{"formula": "V6B2PRu3", "sg": "P-62m", "xc": "ML-r2SCAN meta-GGA", "ε2^inter(5 eV)": 11.4}
{"formula": "Y2GaAg4Sn5Pt", "sg": "R-3m, #166", "xc": "ML-r2SCAN meta-GGA", "ε2^inter(5 eV)": 5.98}